Values estimated by a neural network.

Formula  Space group  System  Functional  Remark  Result
Ga7BN8  Cm  C on B's site  ML-HSE06  further charges may be stable  E(+/0) - E_VBM 2.7 eV
hexagonal TaLiTe₂  P6₃/mmc, no. 194  (101̄1)-oriented surface  ML-r2SCAN+rVV10  -  surface energy per unit area 0.7 J m-2